Rough figures, taken from calculations and perturbed at random

{"formula": "monoclinic ZrO2", "case": "extra H atom between lattice sites and the La-on-Zr substitution on neighbouring sites", "xc": "approximate HSE06", "remark": "the host may rearrange around La_Zr–H_i(+2)", "thermodynamic +2/+1 level above the valence band [eV]": 0.13}